Machine-learning estimates, not calculations

crystal; method; remark; result
film of cubic LaRh2(110) on orthorhombic Ca3SiO(001); ML-estimated r2SCAN+rVV10; this method failed a lab check: work of separation; interface separation energy 1.88 J/m2
film of rhombohedral Al2O3(0001) on cubic Li2Se(111); ML-estimated r2SCAN+rVV10; -; interface separation energy 1.29 J/m2
film of K(110) on TaN-terminated TaN(11−21) (ε-TaN type); ML-estimated r2SCAN+rVV10; this method has passed no lab check, and failed one on pairs that react; work of interfacial separation per unit area 1 J/m2
Pnma PdGe(111) on P63mc CdBr2(0001) [4H polytype]; ML-estimated r2SCAN+rVV10; this method failed a lab check: work of separation; interface separation energy 0.47 J/m2
film of orthorhombic Au2O3(110) on cubic AlP(110); ML-estimated r2SCAN+rVV10; -; interface separation energy 3.92 J/m2
film of rhombohedral NdAlO3(10-14) on orthorhombic GaO2H(100); ML-estimated r2SCAN+rVV10; -; interface separation energy 1.6 J/m2
film of hexagonal Y5Si3(0001) on hexagonal Zr5Al3C(0001); ML-estimated r2SCAN+rVV10; -; interface separation energy 3 J/m2
film of hexagonal Ta4AlC3(0001) on cubic YNiSb(100); ML-estimated r2SCAN+rVV10; this method failed a lab check: work of separation; interface separation energy 2.87 J/m2
I4/mmm MoSi2(110) on P63/mmc Zr3Al3C5(0001); ML-estimated r2SCAN+rVV10; -; interface separation energy 2.82 J/m2
film of tetragonal Hf5Te4(110) on tetragonal MoO2(101); ML-estimated r2SCAN+rVV10; -; interface separation energy 1.76 J/m2
Fm-3m ZrO2(111) on P21/c NdPO4(001); ML-estimated r2SCAN+rVV10; -; interface separation energy 1.39 J/m2
Cmcm TaB(010) on I4/mmm Sr4As2O(101); ML-estimated r2SCAN+rVV10; this method failed a lab check: work of separation; interface separation energy 1.57 J/m2
film of hexagonal Mg(0001) on rhombohedral KPrO2(0001); ML-estimated r2SCAN+rVV10; this method failed a lab check: work of separation; interface separation energy 0.26 J/m2
film of cubic Fe4N(100) on cubic LaBi(100); ML-estimated r2SCAN+rVV10; -; interface separation energy 1.99 J/m2
film of Ir(111) on FeB-type ZrSi(210); ML-estimated r2SCAN+rVV10; this method has passed no lab check, and failed one on pairs that react; work of interfacial separation per unit area 4.27 J/m2
film of orthorhombic Sn2S3(101) on orthorhombic Sb2S3(101); ML-estimated r2SCAN+rVV10; -; interface separation energy 0.33 J/m2
film of tetragonal NbPd3(001) on tetragonal Mo2N(001); ML-estimated r2SCAN+rVV10; -; interface separation energy 4.13 J/m2
film of cubic Mg2Si(110) on cubic NaCl(110); ML-estimated r2SCAN+rVV10; -; interface separation energy 0.42 J/m2
film of trigonal La2O3(0001) on cubic K2Te(111); ML-estimated r2SCAN+rVV10; -; interface separation energy 0.29 J/m2
film of cubic La(110) on tetragonal ZnP2(001); ML-estimated r2SCAN+rVV10; this method failed a lab check: work of separation; interface separation energy 2.04 J/m2
film of monoclinic CuAl(001) on cubic AlAs(100); ML-estimated r2SCAN+rVV10; this method failed a lab check: work of separation; interface separation energy 1.8 J/m2
film of cubic KMgH3(110) on orthorhombic Ca3Ti2O7(100); ML-estimated r2SCAN+rVV10; -; interface separation energy 0.66 J/m2
film of orthorhombic Mo2C(010) on tetragonal FePt(001); ML-estimated r2SCAN+rVV10; -; interface separation energy 4.67 J/m2
film of cubic HoMg(100) on rhombohedral Sb(0001); ML-estimated r2SCAN+rVV10; -; interface separation energy 1.85 J/m2
Al3Sc(111) on NiGe(011) (MnP structure); ML-estimated r2SCAN+rVV10; this method has passed no lab check, and failed one on pairs that react; work of interfacial separation per unit area 2.36 J/m2
film of hexagonal Ru7B3(10-10) on hexagonal WSe2(0001); ML-estimated r2SCAN+rVV10; this method failed a lab check: work of separation; interface separation energy 1.23 J/m2
film of tetragonal In(101) on orthorhombic SrCO3(001); ML-estimated r2SCAN+rVV10; this method failed a lab check: work of separation; interface separation energy 0.42 J/m2
film of trigonal BaMg2Sb2(0001) on orthorhombic PbBi2S4(001); ML-estimated r2SCAN+rVV10; -; interface separation energy 0.64 J/m2
film of hexagonal MnTe(10-10) on hexagonal LaSeF(10-10); ML-estimated r2SCAN+rVV10; -; interface separation energy 0.58 J/m2
Fm-3m Mg2Ge(110) on P42/mnm TiO2(110); ML-estimated r2SCAN+rVV10; -; interface separation energy 1.72 J/m2
Pm-3m NdCd(111) on Pm-3m TbMg(100); ML-estimated r2SCAN+rVV10; -; interface separation energy 1.94 J/m2
film of orthorhombic Ag3Sn(100) on cubic ZnTe(110); ML-estimated r2SCAN+rVV10; this method failed a lab check: work of separation; interface separation energy 0.74 J/m2